These calculated values have been blurred a little, so none is exact

1. diamond cubic elemental silicon, defect pair of a substitutional Al dopant and the Si self-interstitial: approximate HSE06 (remark: Al_Si–Si_i(+1) has rearranged away from the named sites) complex binding energy (> 0 is attractive) for Al(Si)[1−] + Si(i)[2+] -> (Al(Si)-Si(i))[1+] 1.54 eV
2. monoclinic ZrO2 (space group P21/c), F on O's site next to Ge on Zr's site: approximate HSE06 complex binding energy (> 0 is attractive) for F(O)[1+] + Ge(Zr)[0] -> (F(O)-Ge(Zr))[1+] 0.13 eV
3. zinc-blende GaAs (space group F-43m), Mg on Ga's site next to Si on As's site: approximate HSE06 complex binding energy (> 0 is attractive) for neutral defects -0.16 eV
4. m-hafnium dioxide, defect pair of a Sr-for-Hf substitution and a W-for-Hf substitution: approximate HSE06 complex binding energy (> 0 is attractive) for Sr(Hf)[2−] + W(Hf)[2+] -> (Sr(Hf)-W(Hf))[0] 1.3 eV
5. alpha-Al2O3 (space group R-3c), Ga on Al's site next to N on O's site: approximate HSE06 complex binding energy (> 0 is attractive) for Ga(Al)[0] + N(O)[3+] -> (Ga(Al)-N(O))[3+] 0.03 eV
6. wurtzite gallium mononitride, defect pair of a Be-for-Ga substitution and a Be-for-Ga substitution: approximate HSE06 (remark: the host may rearrange around Be_Ga–Be_Ga(+1)) complex binding energy (> 0 is attractive) for Be(Ga)[0] + Be(Ga)[0] + h⁺ -> (Be(Ga)-Be(Ga))[1+] 1.17 eV
7. 4H-carborundum, defect pair of an As-for-Si substitution and a Ga-for-Si substitution: approximate HSE06 complex binding energy (> 0 is attractive) for EF at midgap 0.62 eV
8. ordered Hf0.5Zr0.5O2 (space group Pc, No. 7), defect pair of a La-for-Hf substitution and the H interstitial, ordered mixed crystal: approximate HSE06 (remark: the host may rearrange around La_Hf–H_i(+2); the host may rearrange around La_Hf(+1)) complex binding energy (> 0 is attractive) for La(Hf)[1+] + H(i)[1+] -> (La(Hf)-H(i))[2+] 0.42 eV